Rough figures, taken from calculations and perturbed at random

| compound | case | functional | remark | binding energy (positive if they attract) (C_O(-2) + W_Hf(0) → C_O–W_Hf(-2)) [eV] |
|---|---|---|---|---|
| m-HfO2 | C at an O site paired with W substituting for Hf | approximate HSE06 | C_O–W_Hf can rearrange into a lower defect | 0.37 |